Surrogate-model predictions

- wurtzite AlN in P6_3mc, No. 186, W_Al–Na_Al center: ML-estimated DFT-HSE06 (remark: shallow levels aren't counted) (2+/+) defect level above the top of the valence band 0.71 eV
- 4H-SiC, Co_i–S_C center: ML-estimated DFT-HSE06 (remark: shallow levels aren't counted) (+/0) defect level above the top of the valence band 2.84 eV
- α-quartz SiO2, Ga_O–Al_Si center: ML-DFT-HSE06 (remark: shallow levels aren't counted) (+/0) defect level above the top of the valence band 3.16 eV
- rhombohedral perovskite LaAlO3, C_i–Sn_La center: estimated DFT-HSE06 (remark: shallow levels aren't counted) (3+/2+) defect level above the top of the valence band 2.41 eV
- monoclinic HfO2, Sc_Hf–Ag_Hf center: ML-estimated DFT-HSE06 (remark: shallow levels aren't counted) (3−/4−) defect level above the top of the valence band 2.34 eV
- Si2N2O in Cmc2_1, No. 36, V_Si–Mg_Si center: estimated DFT-HSE06 (remark: shallow levels aren't counted) (4−/5−) defect level above the top of the valence band 4.62 eV
- α-Al2O3, Zr_Al–Sn_Al center: ML-DFT-HSE06 (remark: shallow levels aren't counted) (−/2−) defect level above the top of the valence band 7.46 eV
- hexagonal La2O3, N_i–Cl_i center: surrogate DFT-HSE06 (remark: shallow levels aren't counted) (0/2−) defect level above the top of the valence band 2.96 eV